Formula & Symmetry & Functional & Estimated band gap E$_{g}$ [eV] \\
\hline
ScPd$_{12}$B$_{6}$ & Cmc2$_{1}$, no. 36 & ML-DFT-r2SCAN & 0.00 \\
RbMnGe2O6 & Cmmm & ML-DFT-r2SCAN & 1.42 \\
Pd$_{4}$PtAu$_{5}$ & P4/mmm, no. 123 & ML-DFT-r2SCAN & 0.00 \\
Zn$_{4}$In$_{5}$Sb & Pmm2, no. 25 & ML-DFT-r2SCAN & 0.00 \\
LaMgAl & Imma, no. 74 & ML-DFT-r2SCAN & 0.00 \\
Y$_{2}$CSn$_{6}$ & Cmmm, no. 65 & ML-DFT-r2SCAN & 0.00 \\
B$_{3}$In$_{2}$Ga$_{2}$ & P$\bar{1}$, no. 2 & ML-DFT-r2SCAN & 0.00 \\
K$_{4}$LuSc$_{3}$Zn$_{4}$S$_{12}$ & Pmma, no. 51 & ML-r2SCAN+rVV10 & 1.97 \\